Estimated by a model fitted to DFT

In_i diffusion in cuprite red copper oxide (q = +3) was studied in surrogate r²SCAN, where its migration barrier equals 0.62 eV. Within ML-predicted r²SCAN, Se migration by the vacancy mechanism in Ag in Fm-3m (fcc, on Ag's site, paired with a vacancy of Ag) is found to have a migration barrier of 0.59 eV. Within ML-estimated r²SCAN, In_i diffusion in bulk 2H-tungsten(IV) selenide (q = +1) is found to have a migration barrier of 1.52 eV. Within ML-predicted HSE06, O_i diffusion in 4H-carborundum (q = +2) is found to have a migration barrier of 2.88 eV. Within surrogate HSE06, I_i diffusion in hexagonal boron nitride (q = +1) is found to have a migration barrier of 0.24 eV. Within ML-estimated r²SCAN, the Pd–vacancy pair moving on the Si sublattice in orthorhombic nickel monosilicide is found to have a migration barrier of 1.86 eV. Mn_i diffusion in rutile tin(IV) oxide (q = +1) was studied in ML-estimated HSE06, where its migration barrier equals 0.46 eV. Within surrogate HSE06, Ge_i diffusion in corundum aluminum(III) oxide (q = -2) is found to have a migration barrier of 1.7 eV. Within surrogate r²SCAN, the Br–vacancy pair moving on the Si sublattice in diamond-cubic elemental silicon (q = +1) is found to have a migration barrier of 2.14 eV. Within ML-predicted r²SCAN, Ca_i diffusion in bulk 2H-tungsten(IV) sulfide (q = +2) is found to have a migration barrier of 1.41 eV. The In–vacancy pair moving on the Zn sublattice in wurtzite zinc monoxide (q = -1) was studied in surrogate r²SCAN, where its migration barrier equals 1.19 eV. The Mg–vacancy pair moving on the Zr sublattice in rocksalt zirconium(III) nitride was studied in ML-predicted r²SCAN, where its migration barrier equals 3.53 eV. Within estimated r²SCAN, the Te–vacancy pair moving on the O sublattice in rocksalt magnesium monoxide (q = +1) is found to have a migration barrier of 4.39 eV. Within ML-predicted r²SCAN, W_i diffusion in bulk 2H-moly disulfide (q = +2) is found to have a migration barrier of 1.3 eV. Mg_i diffusion in tetragonal zirconium(IV) oxide (q = +2) was studied in ML-HSE06, where its migration barrier equals 2.01 eV. Ga_i diffusion in zircon-type ZrSiO4 (q = +3) was studied in surrogate r²SCAN, where its migration barrier equals 0.31 eV.